Estimates, from a fitted model

For each compound: ML-estimated energy gap [electron volts]; ML-estimated static dielectric constant; ML-estimated linear thermal expansion coefficient [ppm/K]
La2BN3 (C2/c, #15): 2.94 21.8 9.6
RbNdMgTe3: 2.09 11.6 21.3
Li0.9Na0.1AlO2: 7.42 7.6 12.0
Cr2HFeO8: 1.67 9.6 13.4
GaTe0.7Se0.3: 1.59 10.6 12.1
NaVSe2O7: 2.70 16.5 20.3
CeGa3S6: 2.27 12.5 10.8
Ba0.06Sr0.94HfO3: 6.07 27.7 7.4
LaAl2N3: 3.47 20.4 7.0
Gd0.6Sc1.4Se3: 1.10 21.5 12.6
KBeP: 2.03 9.3 18.9
Pb0.85Cd0.15F2: 5.38 27.7 24.3
CuAlSiSe3.6S0.4: 2.70 8.9 9.2
KCu0.1Li0.9S: 2.98 8.4 27.6
MoS0.74Se1.26: 1.68 13.3 8.6
Ca6Ho2Ge3.4Te0.6O17: 4.60 11.8 8.7
GeTl2SrTe4: 0.80 25.4 18.8
CaCuPb2O6: 1.55 17.1 10.1
SiS0.4Se1.6: 2.18 5.9 15.9
In0.98Al0.02PS4: 3.28 8.9 11.3
Sr0.02Ca2.98Sb2: 1.33 18.8 18.1
SrCdSe2: 2.31 14.6 14.5
RbLi2Sb: 1.42 11.5 27.6
BaGe0.4Sn0.6O3: 3.09 18.6 9.9
Pt(SeO3)2: 2.47 7.4 17.9
Sr4HfN4: 1.68 15.1 11.9
Cs2MgS2: 3.99 8.5 25.7
Sr0.94Ba0.06Se (Fm-3m, #225): 3.83 9.6 14.8
Na0.8Li0.2Br: 6.84 7.3 44.4
Sr2V2Se3O14.94Sb0.06: 2.73 10.9 13.8
Bi2Te1.39S1.61 (R-3m, #166): 0.26 90 15.1
RbCuB3O6: 2.97 5.3 13.6